Properties predicted by machine learning for possibly hypothetical materials (not simulated directly):

[ML-DFT-r2SCAN] monoclinic Hf4TiC2N3 [#12]: E_f = -1.63 eV/atom
[ML-r2SCAN+rVV10] SrNi3Te2 [C2/m]: predicted Eg = 0.00 eV
[ML-r2SCAN+rVV10] SnTe [R3m], neutral Sn vacancy, Sn-rich: formation energy E_f = 0.24 eV
[ML-DFT-r2SCAN] Mn3Pd3Au2 [Cmmm]: intraband plasma frequency = 3.84 eV
[ML-r2SCAN with HSE06 band edges] tetragonal CuAl2BiSe2 [#119], Si dopant on a Cu site (remark: further charges may be stable): transition level ε(+1/0) measured from the VBM = 0.92 eV
[ML-r2SCAN+rVV10] tetragonal Pr9Sb5O5 [#85], neutral O vacancy defect, oxygen-rich environment: formation energy E_f = 6.49 eV
[ML-r2SCAN+D3] a-Ga11Ge16S46Sb27 (remark: a learned potential made the glass): form. energy = -0.26 eV/atom
[ML-DFT-r2SCAN] tetragonal In [#139], Mn in dilute solid solution: solution energy relative to the elemental solute = 0.41 eV
[ML-DFT-r2SCAN] HoMg2Ge2 [P-3m1] (remark: 4f levels left out): predicted Eg = 0.00 eV
[ML-DFT-r2SCAN] monoclinic HfZr8Ti7Ag8(10-2) surface [#11]: WF = 3.81 eV
[ML-r2SCAN with HSE06 band edges] monoclinic GaInF4 [#15], F vacancy defect, defect formation energy minimized over growth conditions (remark: further charges may be stable): formation energy with the Fermi level at midgap = 1.04 eV
[ML-r2SCAN+rVV10] a-Si0.63B0.31C0.06 (3.221 g/cc) (remark: a learned potential made the glass): tensile modulus = 239 GPa
[ML-r2SCAN+rVV10] cubic SOF2 [#216]: effective mass (holes) = 5.1 m0
[ML-DFT-r2SCAN] tetragonal Cs3HgCl5(100) surface [#140]: VBM depth below vacuum = 5.84 eV
[ML-DFT-r2SCAN] tetragonal Ba2Al3Mg2 [#119]: shear modulus = 22.0 GPa
[ML-DFT-r2SCAN] Zr21Al23Ni3 [I4/m]: intraband plasma frequency = 1.84 eV
[ML-DFT-HSE06] rhombohedral HgGa2Se2S2 [#166], Eu dopant on a Hg site (remark: further charges may be stable): transition level ε(+1/0) measured from the VBM = 0.84 eV
[ML-r2SCAN+rVV10 with HSE06 band edges] BeS(111)B grown on CaCO3(0001): valence band offset Ev(BeS) − Ev(CaCO3) = 2.08 eV
[ML-r2SCAN+rVV10] rhombohedral Be4Po2Te3Se3 [#160]: predicted Eg = 0.39 eV
[ML-DFT-HSE06] a-Al0.34La0.3Si0.26Ti0.1O1.68 (remark: a learned potential made the glass): predicted bandgap with tail states = 4.96 eV
[ML-DFT-r2SCAN] monoclinic Rh3S8(100) surface [#14]: WF = 5.34 eV
[ML-r2SCAN+U+rVV10] monoclinic RbTi2Cl6 [#12]: effective mass (holes) = 7.1 m0
[ML-DFT-r2SCAN] hexagonal Cs5Zn2Mo2BrO10 [#194]: CBM effective mass = 6.2 m0
[ML-DFT-r2SCAN] monoclinic Pd4Sn2SbPO13 [#5]: bulk modulus B0 = 154 GPa